# Values estimated by a neural network for possibly hypothetical materials

formula	symmetry	system	theory	remark	result
trigonal SrMg2N2(0001)/orthorhombic Sr2Ge(100) junction	-	-	ML-r2SCAN+rVV10	this method failed a lab check	work of separation 0.91 J m-2
P-3m1 Sb2Te(0001) on Fm-3m Na2Te(111)	-	-	ML-r2SCAN+rVV10	this method failed a lab check	work of separation 0.25 J m-2
interface of β-In0.5Ga1.5O3 with β-Al1.5Ga0.5O3 on β-Ga2O3(010)	-	-	an ML model of a dielectric-dependent hybrid + spin-orbit coupling	this method failed a lab check	E_v(β-In0.5Ga1.5O3) - E_v(β-Al1.5Ga0.5O3) 0.17 eV
Au(111)/Nb2O5(110) stack	-	-	ML-r2SCAN+rVV10 with HSE06 band edges	-	Schottky barrier Φ_n 1.93 eV
Ag2TeSe	P1	(232) surface	ML-DFT (r2SCAN)	-	surface energy per unit area 0.23 J m-2
non-crystalline Ge0.57Y0.43OxNy (N/(N+O) = 0.09)	-	-	ML-hybrid DFT (HSE06)	a learned potential made the glass	estimated energy gap including band tails 4.30 eV
Ti3Nb3Au2	R32	-	ML-DFT (r2SCAN)	-	B_0 170 GPa
non-crystalline B0.91Si0.09OxNy (N/(N+O) = 0.5)	-	-	ML-r2SCAN+rVV10	a learned potential made the glass	formation energy E_f -1.69 eV atom⁻¹